Estimated by a model fitted to DFT

With ML-HSE06, we obtain for a complex of an Y-for-Al substitution and a Zr-for-Al substitution (YAl–ZrAl) in theta-Al2O3 (space group C2/m) a complex binding energy for Y_Al^× + Zr_Al^• → (Y_Al–Zr_Al)^• (positive = bound) of 0.1 eV.

With ML-HSE06, we obtain for a complex of a Be-for-C substitution and a Ti-for-Si substitution (BeC–TiSi) in 4H-SiC (space group P63mc) a complex binding energy for Be_C′′ + Ti_Si^× → (Be_C–Ti_Si)′′ (positive = bound) of 0.34 eV.

With ML-HSE06, we obtain for a complex of the Li interstitial and the Li interstitial (Li_i–Li_i) in m-HfO2 a complex binding energy for Li_i^• + Li_i^• → (Li_i–Li_i)^•• (positive = bound) of -0.1 eV.

Calculations on a complex of a Li-for-Ga substitution and a native N interstitial (Li_Ga–N_i) in GaN with ML-predicted HSE06 yield a complex binding energy for EF = Ev + Eg/2 (positive = bound) of 2.26 eV.

Calculations on a complex of a Ca-for-Si substitution and a P-for-Si substitution (CaSi–PSi) in α-quartz SiO2 (space group P3221) with surrogate HSE06 yield a complex binding energy for EF = Ev + Eg/2 (positive = bound) of 2.61 eV.

Calculations on a complex of Sr at a substitutional site and the Cr interstitial (Sr_Si–Cr_i) in Si with ML-predicted HSE06 yield a complex binding energy for Sr_Si^• + Cr_i^• → (Sr_Si–Cr_i)^•• (positive = bound) of 0.81 eV.